Approximate values: calculated results with some random noise added.

In approximate r²SCAN+rVV10 with HSE06 band edges, the ΔE_v (WTe2 relative to MoSeTe) associated with a vertical MoSeTe/WTe2 heterostructure of monolayers (remark: this method failed a lab check: barrier for holes) is about 0.2 eV.
If approximate r²SCAN+rVV10 with HSE06 band edges is used for a vertical Ca(OH)2/PtSe2 heterostructure of monolayers (remark: this method failed a lab check: barrier for holes), the resulting ΔE_v (PtSe2 relative to Ca(OH)2) is 0.60 eV.
According to approximate r²SCAN+rVV10 with HSE06 band edges, the ΔE_v (HfNBr relative to GaSe) for a vertical GaSe/HfNBr heterostructure of monolayers (remark: this method failed a lab check: barrier for holes) equals -0.32 eV.
With the approximate r²SCAN+rVV10 with HSE06 band edges functional, the ΔE_v (MoTeS relative to WSSe) for a vertical WSSe/MoTeS heterostructure of monolayers (remark: this method failed a lab check: barrier for holes) works out to -0.36 eV.
Within the approximate r²SCAN+rVV10 with HSE06 band edges approximation, the ΔE_v (WTeS relative to GaSe) for GaSe on WTeS (remark: this method failed a lab check: barrier for holes) takes the value about 0.06 eV.
The approximate r²SCAN+rVV10 with HSE06 band edges number for the ΔE_v (SnS relative to YOI) of a vertical YOI/SnS heterostructure of monolayers (remark: this method failed a lab check: barrier for holes) is 1.87 eV.
Approximate r²SCAN+rVV10 with HSE06 band edges ΔE_v (ZrS2 relative to WS2) for a vertical WS2/ZrS2 heterostructure of monolayers (remark: this method failed a lab check: barrier for holes): about -1.36 eV.
Property: ΔE_v (CdPSe3 relative to WSi2N4); system: a vertical WSi2N4/CdPSe3 heterostructure of monolayers (remark: this method failed a lab check: barrier for holes); approximate r²SCAN+rVV10 with HSE06 band edges value: about -0.60 eV.
The short answer is that the approximate r²SCAN+rVV10 with HSE06 band edges ΔE_v (PtSe2 relative to Mo0.5W0.5Se2) for a vertical Mo0.5W0.5Se2/PtSe2 heterostructure of monolayers (remark: this method failed a lab check: barrier for holes) is about -0.17 eV.
With the approximate r²SCAN+rVV10 with HSE06 band edges functional, the ΔE_v (MoSi2N4 relative to HfS2) for a vertical HfS2/MoSi2N4 heterostructure of monolayers (remark: this method failed a lab check: barrier for holes) works out to 0.60 eV.
What does approximate r²SCAN+rVV10 with HSE06 band edges give for the ΔE_v (PtSe2 relative to PbI2) of a vertical PbI2/PtSe2 heterostructure of monolayers (remark: this method failed a lab check: barrier for holes)? about 0.41 eV.
In approximate r²SCAN+rVV10 with HSE06 band edges, the ΔE_v (MoSSe relative to GaSe) associated with a vertical GaSe/MoSSe heterostructure of monolayers (remark: this method failed a lab check: barrier for holes) is about 0.9 eV.
Approximate r²SCAN+rVV10 with HSE06 band edges | a vertical CdI2/BiI3 heterostructure of monolayers (remark: this method failed a lab check: barrier for holes) | ΔE_v (BiI3 relative to CdI2) | -0.27 eV
